ML-r²SCAN gives triclinic Na3IrB (space group P1) a lowest unscreened intraband plasma energy over electric-field directions of 2.07 eV.

ML-r²SCAN predicts that tetragonal Fr2CaH4 (space group P42/ncm) has a Frohlich constant for electrons of 2.10.

ML-r²SCAN+U and HSE06 predicts that monoclinic Ca2MgNiSi4O12 (space group C2) has an electronic polarizability αe of 19.5 Å³ per formula unit.

ML-r²SCAN gives tetragonal CaTi3Ge4O16 (space group I4cm) a Poisson's ratio of 0.301.

ML-r²SCAN gives tetragonal NiCo2Al3 (space group P4/mmm) an imaginary part of the dielectric constant due to interband transitions at 3 eV of 9.4.

ML-r²SCAN predicts that tetragonal Mg5Cu3Ni2Te20 (space group P4/mmm) has a reflectivity for light of wavelength 633 nm of 60.1 %.

ML-r²SCAN+U gives trigonal EuAlTeO6 (space group P-31c) (at 300 K) a percentage contribution of tunneling to thermal conductivity of 3.6.

ML-r²SCAN+rVV10 predicts that the Mo(110)/HfSi(210) (FeB structure) interface (remark: this method failed a lab check) has a work of adhesion (limited to the metal's work of cohesion) of 4.11 J m⁻².

ML-r²SCAN gives trigonal V3Al2Sb3 (space group P-3m1) an imaginary part of the dielectric constant due to interband transitions at 3 eV of 18.4.

ML-r²SCAN gives rhombohedral Ca12AuZn45 (space group R3m) a net spin moment of 0.000 μB/atom.

ML-r²SCAN predicts that hexagonal CoPdAu (space group P-62m) has a Debye temp. of 246 K.

ML-r²SCAN+rVV10 gives a neutral Cu vacancy (V_Cu) in tetragonal CuMg2PS2 (space group I-4m2) a vacancy-induced change in total magnetic moment of 0.002 Bohr magnetons.